{"formula": "Si0.46875Ge0.53125/Si0.625Ge0.375 on Si0.25Ge0.75(001)", "xc": "ML-HSE06+SOC", "remark": "this method failed a lab check", "Ec(Si0.625Ge0.375) - Ec(Si0.46875Ge0.53125) [eV]": -0.15}
{"formula": "interface of Zn0.5Hg0.5S with GaAs0.625P0.3125Sb0.0625 grown on Ge(110)", "xc": "ML-HSE06+SOC", "remark": "this method failed a lab check", "Ec(GaAs0.625P0.3125Sb0.0625) - Ec(Hg0.5Zn0.5S) [eV]": 0.82}
{"formula": "interface of In0.5Al0.375Ga0.125P with AlP0.25As0.75 grown on GaAs(001)", "xc": "ML-HSE06+SOC", "remark": "this method failed a lab check", "Ec(AlAs0.75P0.25) - Ec(In0.5Al0.375Ga0.125P) [eV]": -0.19}
{"formula": "interface of AlSb0.25As0.75 with Ga0.9375Al0.0625As grown on GaAs(001)", "xc": "ML-HSE06+SOC", "remark": "this method failed a lab check", "Ec(Al0.0625Ga0.9375As) - Ec(AlAs0.75Sb0.25) [eV]": 0.02}
{"formula": "In0.75Ga0.25As0.1875P0.8125/In0.3125Al0.6875As on In0.125Al0.875Sb(001)", "xc": "ML-HSE06+SOC", "remark": "this method failed a lab check", "Ec(In0.3125Al0.6875As) - Ec(In0.75Ga0.25As0.1875P0.8125) [eV]": 0.50}
{"formula": "interface of CdTe with CdS grown on InP(001)", "xc": "ML-HSE06+SOC", "remark": "this method failed a lab check", "Ec(CdS) - Ec(CdTe) [eV]": -0.59}
{"formula": "Al0.125Ga0.875As/AlAs0.625P0.0625Sb0.3125 on In0.4375Ga0.5625As(001)", "xc": "ML-HSE06+SOC", "remark": "this method failed a lab check", "Ec(AlAs0.625P0.0625Sb0.3125) - Ec(Al0.125Ga0.875As) [eV]": 0.36}
{"formula": "interface of AlSb0.5625As0.4375 with In0.1875Al0.8125As0.75Sb0.25 grown on InAs0.75P0.25(001)", "xc": "ML-HSE06+SOC", "remark": "this method failed a lab check", "Ec(In0.1875Al0.8125As0.75Sb0.25) - Ec(AlAs0.4375Sb0.5625) [eV]": -0.06}
{"formula": "interface of AlP0.5As0.5 with Ga0.625Al0.375P grown on GaP(001)", "xc": "ML-HSE06+SOC", "remark": "this method failed a lab check", "Ec(Al0.375Ga0.625P) - Ec(AlAs0.5P0.5) [eV]": 0.35}
{"formula": "interface of Cd0.3125Zn0.6875Se with Ga0.875Al0.125As grown on Zn0.875Cd0.125Se(001)", "xc": "ML-HSE06+SOC", "remark": "this method failed a lab check", "Ec(Al0.125Ga0.875As) - Ec(Zn0.6875Cd0.3125Se) [eV]": 0.21}
{"formula": "interface of In0.3125Ga0.6875As0.25P0.75 with In0.3125Al0.6875As0.5Sb0.5 grown on InP(001)", "xc": "ML-HSE06+SOC", "remark": "this method failed a lab check", "Ec(In0.3125Al0.6875As0.5Sb0.5) - Ec(In0.3125Ga0.6875As0.25P0.75) [eV]": 0.59}
{"formula": "interface of GaSb0.5P0.5 with Mg0.875Zn0.125S grown on GaAs0.61P0.39(001)", "xc": "ML-HSE06+SOC", "remark": "this method failed a lab check", "Ec(Zn0.125Mg0.875S) - Ec(GaP0.5Sb0.5) [eV]": 0.22}
{"formula": "GaAs/GaAs0.4375Sb0.5625 on AlAs(001)", "xc": "ML-HSE06+SOC", "remark": "this method failed a lab check", "Ec(GaAs0.4375Sb0.5625) - Ec(GaAs) [eV]": 0.22}
{"formula": "interface of CdTe with GaSb grown on GaSb(001)", "xc": "ML-HSE06+SOC", "remark": "this method failed a lab check", "Ec(GaSb) - Ec(CdTe) [eV]": -0.08}
{"formula": "Al0.375Ga0.625As/GaAs0.875Sb0.125 on GaAs(110)", "xc": "ML-HSE06+SOC", "remark": "this method failed a lab check", "Ec(GaAs0.875Sb0.125) - Ec(Al0.375Ga0.625As) [eV]": -0.31}
{"formula": "interface of GaSb0.6875P0.3125 with ZnTe0.6875Se0.3125 grown on InP(001)", "xc": "ML-HSE06+SOC", "remark": "this method failed a lab check", "Ec(ZnSe0.3125Te0.6875) - Ec(GaP0.3125Sb0.6875) [eV]": 0.28}
{"formula": "interface of In0.125Al0.4375Ga0.4375N with In0.25Al0.6875Ga0.0625N grown on GaN(10−10)", "xc": "ML-HSE06+SOC", "remark": "this method failed a lab check", "Ec(In0.25Al0.6875Ga0.0625N) - Ec(In0.125Al0.4375Ga0.4375N) [eV]": -0.08}
{"formula": "interface of Ga0.0625Al0.9375Sb with In0.875Ga0.125As0.5625Sb0.4375 grown on InP(001)", "xc": "ML-HSE06+SOC", "remark": "this method failed a lab check", "Ec(In0.875Ga0.125As0.5625Sb0.4375) - Ec(Al0.9375Ga0.0625Sb) [eV]": -0.77}
{"formula": "interface of CdSe with Al0.75Ga0.25As0.375P0.625 grown on InP(001)", "xc": "ML-HSE06+SOC", "remark": "this method failed a lab check", "Ec(Al0.75Ga0.25As0.375P0.625) - Ec(CdSe) [eV]": 0.60}
{"formula": "GaAs/Hg0.5Zn0.5S on Zn0.5625Cd0.4375S(001)", "xc": "ML-HSE06+SOC", "remark": "this method failed a lab check", "Ec(Hg0.5Zn0.5S) - Ec(GaAs) [eV]": -0.77}
{"formula": "In0.0625Al0.9375As0.25Sb0.75/In0.125Al0.625Ga0.25Sb on In0.1875Al0.8125Sb(001)", "xc": "ML-HSE06+SOC", "remark": "this method failed a lab check", "Ec(In0.125Al0.625Ga0.25Sb) - Ec(In0.0625Al0.9375As0.25Sb0.75) [eV]": 0.19}
{"formula": "interface of InAs0.75P0.0625Sb0.1875 with In0.4375Al0.5625As0.5Sb0.5 grown on GaSb(001)", "xc": "ML-HSE06+SOC", "remark": "this method failed a lab check", "Ec(In0.4375Al0.5625As0.5Sb0.5) - Ec(InAs0.75P0.0625Sb0.1875) [eV]": 0.89}
{"formula": "Si0.875Ge0.0625Sn0.0625/Si0.84375Ge0.15625 on Si0.03Ge0.97(001)", "xc": "ML-HSE06+SOC", "remark": "this method failed a lab check", "Ec(Si0.84375Ge0.15625) - Ec(Si0.875Ge0.0625Sn0.0625) [eV]": -0.07}
{"formula": "Al0.125Ga0.875Sb/Cd0.0625Mg0.9375Se0.9375Te0.0625 on InAs(110)", "xc": "ML-HSE06+SOC", "remark": "this method failed a lab check", "Ec(Cd0.0625Mg0.9375Se0.9375Te0.0625) - Ec(Al0.125Ga0.875Sb) [eV]": -0.06}
{"formula": "interface of GaSb0.625As0.375 with Al0.1875In0.8125P grown on InP(110)", "xc": "ML-HSE06+SOC", "remark": "this method failed a lab check", "Ec(In0.8125Al0.1875P) - Ec(GaAs0.375Sb0.625) [eV]": -0.09}
{"formula": "interface of Zn0.875Mg0.125S0.9375Te0.0625 with Si grown on Si(001)", "xc": "ML-HSE06+SOC", "remark": "this method failed a lab check", "Ec(Si) - Ec(Zn0.875Mg0.125S0.9375Te0.0625) [eV]": -0.34}
{"formula": "interface of AlP0.5As0.5 with Al0.375Ga0.625As0.75Sb0.25 grown on Al0.3125Ga0.6875As(001)", "xc": "ML-HSE06+SOC", "remark": "this method failed a lab check", "Ec(Al0.375Ga0.625As0.75Sb0.25) - Ec(AlAs0.5P0.5) [eV]": 0.49}
{"formula": "interface of In0.8125Ga0.1875As0.375P0.625 with In0.375Ga0.625As0.8125Sb0.1875 grown on InP(001)", "xc": "ML-HSE06+SOC", "remark": "this method failed a lab check", "Ec(In0.375Ga0.625As0.8125Sb0.1875) - Ec(In0.8125Ga0.1875As0.375P0.625) [eV]": -0.10}
{"formula": "interface of InP0.5Sb0.5 with Ge grown on In0.25Al0.75As(001)", "xc": "ML-HSE06+SOC", "remark": "this method failed a lab check", "Ec(Ge) - Ec(InSb0.5P0.5) [eV]": -0.07}
{"formula": "interface of AlP0.25As0.75 with Al0.75Ga0.25As0.875P0.125 grown on GaAs(001)", "xc": "ML-HSE06+SOC", "remark": "this method failed a lab check", "Ec(Al0.75Ga0.25As0.875P0.125) - Ec(AlAs0.75P0.25) [eV]": 0.20}
{"formula": "In0.625Al0.375As/ZnTe on GaSb(001)", "xc": "ML-HSE06+SOC", "remark": "this method failed a lab check", "Ec(ZnTe) - Ec(In0.625Al0.375As) [eV]": 1.09}
{"formula": "interface of AlP0.125As0.875 with In0.1875Al0.8125As0.3125Sb0.6875 grown on InP(110)", "xc": "ML-HSE06+SOC", "remark": "this method failed a lab check", "Ec(In0.1875Al0.8125As0.3125Sb0.6875) - Ec(AlAs0.875P0.125) [eV]": 0.16}